# Approximate values from a learned model for materials that may not exist (not calculations)

ML-r²SCAN on a learned potential's paths gives tellurium hopping between interstitial positions in InIrTe (P3m1) (path: the easiest) a diffusion energy barrier of 0.65 eV.

ML-r²SCAN on a learned potential's paths predicts that barium vacancy diffusion in BaWO4 (I4_1/a) (ion charge: 2, path: the easiest) has a diffusion energy barrier of 1.54 eV.

ML-r²SCAN on a learned potential's paths gives oxygen vacancy diffusion in ordered MgZr0.75Ti0.25O3 (I4mm) (ion charge: -2, path: the easiest) a diffusion energy barrier of 0.86 eV.

ML-HSE06 on a learned potential's paths gives Se migration by the vacancy mechanism in Sr3SnSeS3 (Cm) (charge: 2, path: the easiest) a diffusion energy barrier of 1.56 eV.

ML-HSE06 on a learned potential's paths gives bismuth vacancy diffusion in pyrochlore Bi2Ti2O7 (ion charge: 3, path: the easiest) a diffusion energy barrier of 2.00 eV.

ML-r²SCAN on a learned potential's paths gives yttrium vacancy diffusion in Y3NbO7 (Cmcm) (ion charge: 3, path: the easiest) a diffusion energy barrier of 2.25 eV.

ML-r²SCAN on a learned potential's paths predicts that fluorine vacancy diffusion in Rb2AuBrF8 (Immm) (ion charge: 2, path: the easiest) has a diffusion energy barrier of 0.50 eV.

ML-r²SCAN on a learned potential's paths gives oxygen vacancy diffusion in Mg3VMoO7 (P2_1) (ion charge: -2, path: the easiest) a diffusion energy barrier of 1.08 eV.

ML-HSE06 on a learned potential's paths gives barium hopping between interstitial positions in Ba2InAlO5 (P6_3/mmc) (ion charge: 2, path: the easiest) a diffusion energy barrier of 0.53 eV.

ML-HSE06 on a learned potential's paths gives sulfur hopping between interstitial positions in Mg9GaPo2SbSe6S (P1) (path: the easiest) a diffusion energy barrier of 0.76 eV.

ML-r²SCAN+rVV10 on a learned potential's paths predicts that selenium hopping between interstitial positions in MgBe3Te3Se (Cmcm) (path: the easiest) has a diffusion energy barrier of 0.42 eV.

ML-r²SCAN on a learned potential's paths gives boron vacancy diffusion in ZrB2 (Cmcm) (path: the easiest) a diffusion energy barrier of 1.46 eV.

ML-r²SCAN on a learned potential's paths predicts that sulfur vacancy diffusion in CeScS3 (R3c) (ion charge: -2, path: the easiest) has a diffusion energy barrier of 0.83 eV.

ML-HSE06 on a learned potential's paths gives magnesium vacancy diffusion in MgGa4O7 (C2/c) (ion charge: 2, path: the easiest) a diffusion energy barrier of 2.91 eV.

ML-r²SCAN on a learned potential's paths gives platinum vacancy diffusion in Ba7Mg2B9Pt14Rh3 (P4mm) (path: the easiest) a diffusion energy barrier of 2.11 eV.

ML-HSE06 on a learned potential's paths predicts that strontium hopping between interstitial positions in SrTa4O11 (P6_322) (ion charge: 2, path: the easiest) has a diffusion energy barrier of 2.02 eV.

ML-HSE06 on a learned potential's paths predicts that oxygen hopping between interstitial positions in SiO2 (P4_2/mnm) (path: the easiest) has a diffusion energy barrier of 0.44 eV.

ML-r²SCAN on a learned potential's paths gives copper hopping between interstitial positions in Cu2GeS3 (Cc) (ion charge: 1, path: the easiest) a diffusion energy barrier of 0.13 eV.

ML-HSE06 on a learned potential's paths gives copper hopping between interstitial positions in CuP4 (P2_1/c) (ion charge: 2, path: the easiest) a diffusion energy barrier of 0.46 eV.

ML-HSE06 on a learned potential's paths predicts that cesium vacancy diffusion in CsHg2Br4 (P1) (ion charge: 1, path: the easiest) has a diffusion energy barrier of 0.61 eV.

ML-r²SCAN on a learned potential's paths gives gallium vacancy diffusion in TcGa2Ge (Cmce) (path: the easiest) a diffusion energy barrier of 0.63 eV.

ML-HSE06 on a learned potential's paths predicts that gadolinium vacancy diffusion in GdAu3O6 (P-1) (ion charge: 3, path: the easiest) has a diffusion energy barrier of 2.71 eV.

ML-HSE06 on a learned potential's paths gives Sr migration by the vacancy mechanism in Sr5Si8O21 (C2/c) (charge: 2, path: the easiest) a diffusion energy barrier of 1.58 eV.

ML-r²SCAN+rVV10 on a learned potential's paths predicts that sulfur hopping between interstitial positions in Sc3IrS6 (Fdd2) (path: the easiest) has a diffusion energy barrier of 0.59 eV.

ML-r²SCAN+rVV10 on a learned potential's paths gives oxygen hopping between interstitial positions in ordered Hf0.5Ti0.5O3 (Pm) (path: the easiest) a diffusion energy barrier of 1.05 eV.

ML-HSE06 on a learned potential's paths gives magnesium vacancy diffusion in ordered Mg0.5Zn0.5Se (Pmc2_1) (ion charge: 2, path: the easiest) a diffusion energy barrier of 0.83 eV.

ML-r²SCAN+rVV10 on a learned potential's paths predicts that tellurium vacancy diffusion in In5Te6 (C2/m) (path: the easiest) has a diffusion energy barrier of 1.46 eV.

ML-HSE06 on a learned potential's paths gives Ga migration by the vacancy mechanism in GaNbO4 (C2/c) (charge: 3, path: the easiest) a diffusion energy barrier of 1.72 eV.

ML-r²SCAN on a learned potential's paths predicts that oxygen vacancy diffusion in GdIn2O4 (R3m) (ion charge: -2, path: the easiest) has a diffusion energy barrier of 0.66 eV.

ML-HSE06 on a learned potential's paths predicts that O migration by the vacancy mechanism in Ba2SnO4 (I4/mmm) (charge: -2, path: the easiest) has a diffusion energy barrier of 0.55 eV.

ML-r²SCAN on a learned potential's paths predicts that titanium vacancy diffusion in TiCr2Ir3 (P4_2/mcm) (path: the easiest) has a diffusion energy barrier of 1.86 eV.